Estimates, from a fitted model

# ML-estimated elastic constant C12 [GPa]; ML-estimated mean atomic volume [Å³]
Sr0.25Ba0.75: 8 61
TiTe2O8: 41 12.0
Co2.8In0.2O4 [Fd-3m]: 160 9.5
Hf0.06Ti0.94B1.97: 54 8.7
Fe0.31Ni3.69: 140 11.0
Pb4Ti5: 66 21
Ti1.12Ni0.88: 100 14.0
Cd3LaRb3Br12: 12 34
Er3O12Sc5: 120 12.4
Bi3Ga4P3Se18: 16 27
BiLu2 [I4/mmm]: 49 27
NiTaMo: 190 14.6
CS [P63/mmc]: 3.5 23
Bi2CoO4: 52 15.2
Ru5Ge3: 180 14.0
AgFeZn13Pr: 59 15.9
Sc4CeAlCo3: 50 19.0
NdV2B2C: 110 11.9
La2MnO4: 110 14.5
SnW3: 140 16.5
K2Se0.95S0.05Br6: 13 31
Ni0.97Au0.03: 150 11.1
Ni6Pr: 110 13.7
ZnBr1.9Cl0.1: 12 30